# Surrogate-model predictions for known or invented materials (not simulated directly)

| Compound | Symmetry | Method | Incompressibility [GPa] |
|---|---|---|---|
| La3Lu2CrFe4C10 | Amm2 | ML-GGA-PBEsol | 164 |
| trigonal Ga8Mg3As7N3 | P3c1 | ML-r²SCAN | 86 |
| orthorhombic CdCu2GeTe2S2 | Fmm2 | ML-r2SCAN+rVV10 | 64 |
| monoclinic Cu4PdSi | C2/m | ML-r²SCAN | 169 |
| monoclinic Sc2AsS6 | C2/m | ML-r2SCAN+D4 | 35.6 |
| orthorhombic YLa2Sb2 | Pnma | ML-r²SCAN | 53 |
| tetragonal IrPd3Sr2Ge4 | P-4m2 | ML-r²SCAN | 100 |
| tetragonal W5Ru20Cu2Zr3Lu10 | I4/mmm | ML-r²SCAN | 192 |
| triclinic W(O2)(SeO4)·7H2O | P-1 | ML-r2SCAN+U+rVV10 | 25.6 |
| orthorhombic MnCu2Te3 | Imm2 | ML-r²SCAN | 50.4 |
| Ti2Nb3Ir4ZnGe5 | R3m | ML-r²SCAN | 184 |
| Cu2ZnAl | P4/mmm | ML-r²SCAN | 135 |
| Fr3Gd3Po4Se2 | P63cm | ML-r2SCAN+rVV10 | 27.8 |
| rhombohedral Al4CuYGe2 | R-3m | ML-r²SCAN | 89 |
| tetragonal Rh4Pt12PdGaHf8 | I4mm | ML-r²SCAN | 221 |
| rhombohedral YSiTe3 | R-3 | ML-r²SCAN | 15.9 |